| formula | space group | system | method | remark | result |
|---|---|---|---|---|---|
| Si$_{8}$NiPdRu$_{6}$ | P2$_{1}$/m | - | ML-r²SCAN | - | mean linear CTE at 300 K 7.6 ×10⁻⁶ K⁻¹ |
| amorphous As$_{48}$Ge$_{36}$Sb$_{16}$ | - | - | ML-r²SCAN+D3 | a learned potential made the glass | estimated E$_{gap}$ (excl. tail states) 1.19 eV |
| CaAg (010) (Cmcm)/La$_{2}$SiO$_{5}$ (100) (P2$_{1}$/c) | - | - | ML-r²SCAN+rVV10 | this method failed a lab check | interfacial work of separation 0.98 J m-2 |
| CrN (100) (Fm-3m)/CuInO$_{2}$ (11-20) (R-3m) stack | - | - | ML-r²SCAN+rVV10 with HSE06 band edges | - | valence band offset ΔE$_{v}$ (positive if lower in the substrate) 0.28 eV |
| a-ZrO$_{2}$/crystalline TiPdN$_{2}$ interface | - | - | ML-r²SCAN | a learned potential made the glass | ideal work of separation with unrelaxed surfaces 1.98 J m-2 |
| amorphous In$_{2}$O$_{3}$-SnO$_{2}$-ZnO (39.4 mol% SnO$_{2}$ and 14.6 mol% ZnO, balance In$_{2}$O$_{3}$) | - | - | ML-r²SCAN+rVV10 | a learned potential made the glass | formation energy per atom -1.75 eV/atom |
| Zr$_{2}$Nb(301) surface | I4/mcm | - | ML-r²SCAN | - | specific surface energy 1.81 J m-2 |
| H$_{3}$CN$_{2}$F$_{12}$ | Fdd2 | - | ML-r²SCAN+rVV10 | - | estimated E$_{gap}$ 3.54 eV |
| Y$_{3}$Mg$_{3}$Nb$_{2}$Zn | P-62m | - | ML-r²SCAN | - | plasma frequency ω$_{p}$ 2.40 eV |
| V (110) deposited on CuAlO$_{2}$ (01−12) | - | - | ML-r²SCAN+rVV10 | this method failed a lab check | interfacial work of separation 2.62 J m-2 |
| TiSc$_{4}$O$_{2}$N$_{4}$ | P-1 | - | ML-r²SCANh | - | enthalpy of formation -2.56 eV/atom |
| amorphous P$_{60}$Si$_{40}$ (2.301 g/cm3) | - | - | ML-r²SCAN | a learned potential made the glass | dielectric constant κ (static) 13.8 |
| amorphous Bi$_{2}$O$_{3}$-TiO$_{2}$-La$_{2}$O$_{3}$-PbO (molar ratio 18.2:36.5:16.9:28.4) | - | - | ML-r²SCAN+rVV10 | a learned potential made the glass | modulus of elasticity 54 GPa |
| PbSe (100) (Fm-3m)/BaSrTi$_{2}$O$_{6}$ (110) (I4mm) [perovskite (100)] stack | - | - | ML-r²SCAN+rVV10 with HSE06 band edges | - | valence band offset ΔE$_{v}$ (positive if lower in the substrate) 2.83 eV |
| Bi$_{2}$CuO$_{4}$(100) surface | I4cm | from the bulk band edges | ML-r²SCAN | - | E$_{vac}$ − E$_{VBM}$ 4.99 eV |
| SrLaKTe$_{2}$S(130) surface | Cmcm | from the bulk band edges | ML-HSE06 | - | E$_{vac}$ − E$_{VBM}$ 4.73 eV |